None of the values below was calculated or measured; each is a machine-learned estimate of what the named method would yield. Some random noise has been added.

Note that the ML-predicted hybrid DFT (HSE06) E_bind (positive means attraction) for neutral pair from neutral constituents for the Hfᵢ-Hfᵢ associate in zinc-blende Si₀.₅Ge₀.₅ (No. 216, alloy in an ordered configuration) is 1.5 eV.
The table lists the ML-predicted hybrid DFT (HSE06) binding energy (positive if they attract) (between neutral defects) for the Cr–Cd complex (Cr_Ge–Cd_Ge) in zinc-blende SiGe (modeled as an ordered alloy) as about 1.06 eV.
Method: ML-predicted hybrid DFT (HSE06); property: binding energy of the complex for neutral pair from neutral constituents (energy cost of separating the pair); structure: the Ru_{Si}–Ag_{Ge} pair in zinc-blende SiGe (an ordered alloy); value: about 0.4 eV.
For manganese at an interstitial site added to the vacancy-dopant cluster S3V in diamond-cubic Ge (Fd-3m) (remark: all defects neutral), ML-predicted hybrid DFT (HSE06) gives the incremental interstitial binding energy as 2.53 eV.
For the E_b (positive = bound) for neutral defects of Ba on Ge's site next to S on Ge's site in zinc-blende SiGe (F-43m, an ordered alloy), ML-predicted hybrid DFT (HSE06) yields 2.6 eV.
The ML-predicted hybrid DFT (HSE06) functional places the association energy for neutral pair from neutral constituents (positive means attraction) for a S–Ti defect pair (S_Si–Ti_i) in diamond cubic Si (Fd-3m, #227) at about 0.9 eV.
We report the ML-predicted hybrid DFT (HSE06) association energy for neutral pair from neutral constituents (positive means attraction) for a W interstitial complexed with a Li interstitial in zinc-blende Si0.5Ge0.5 (atomically ordered alloy) as 0.7 eV.
For a single scandium interstitial added to a vacancy decorated with one C on adjacent substitutional sites in diamond cubic Si (Fd-3m) (remark: all defects neutral), the incremental interstitial binding energy expected from ML-predicted hybrid DFT (HSE06) is 4.9 eV.
Checked the ML-predicted hybrid DFT (HSE06) binding energy for neutral defects (positive means attraction) for a substitutional Cu impurity paired with a substitutional Pd impurity in germanium and got 0.5 eV.
The ML-predicted hybrid DFT (HSE06) value of the binding energy (positive if they attract) (between neutral defects) for the (Na_Ge + Cr_i) complex in zinc blende SiGe (ordered alloy) is 2.3 eV.
